# Predictions of a model fitted to DFT

| Compound | Symmetry | Functional | Result |
|---|---|---|---|
| O2Bi4Zr3Al | #115 | ML-r2SCAN | formation enthalpy -1.2 eV atom⁻¹ |
| Rb9Sr4Ca2Ta3O18 | #115 | ML-r2SCAN+rVV10 | predicted band gap 3.0 eV |